Properties predicted by machine learning for materials that may not exist:

In<sub>0.875</sub>Ga<sub>0.125</sub>As<sub>0.125</sub>P<sub>0.875</sub>/In<sub>0.125</sub>Al<sub>0.625</sub>Ga<sub>0.25</sub>As<sub>0.5</sub>Sb<sub>0.5</sub> heterostructure, coherently strained to (001)-oriented Zn<sub>0.125</sub>Cd<sub>0.875</sub>Se | ML-HSE06 + SOC (remark: this method failed a lab check) | barrier height for electrons going from the first layer to the second layer 0.75 eV